| formula | theory | result |
|---|---|---|
| cubic PbSe (111)/tetragonal TlInTe2 (110) | ML-r²SCAN+rVV10 with HSE06 band edges | barrier height for holes going from PbSe to TlInTe2 0.34 eV |
| Fm-3m CaO(100) on P4/nmm BaHI(001) | ML-r²SCAN+rVV10 with HSE06 band edges | barrier height for holes going from CaO to BaHI 1.06 eV |
| monoclinic MgV2O6 (001)/cubic PbSe (111) | ML-r²SCAN+rVV10 with HSE06 band edges | barrier height for holes going from MgV2O6 to PbSe -3.52 eV |
| rhombohedral CaMgC2O6 (10-14)/tetragonal BaTiO3 (110) | ML-r²SCAN+rVV10 with HSE06 band edges | barrier height for holes going from CaMgC2O6 to BaTiO3 -0.73 eV |
| R-3m KLaO2(0001) on P63mc CdSe(10-10) | ML-r²SCAN+rVV10 with HSE06 band edges | barrier height for holes going from KLaO2 to CdSe 1.29 eV |
| monoclinic ScAl3N4 (010) [wurtzite (11-20)]/orthorhombic Sr2Si (010), fit 3 | ML-r²SCAN+rVV10 with HSE06 band edges | barrier height for holes going from ScAl3N4 to Sr2Si -2.87 eV |
| I4/mmm CaO2(001) on P-4m2 InGaP2(100) [zincblende (110)] | ML-r²SCAN+rVV10 with HSE06 band edges | barrier height for holes going from CaO2 to InGaP2 -1.41 eV |
| anti-Ruddlesden–Popper Ca4Bi2O (001)/orthorhombic MgSiN2 (100) | ML-r²SCAN+rVV10 with HSE06 band edges | barrier height for holes going from Ca4Bi2O to MgSiN2 2.82 eV |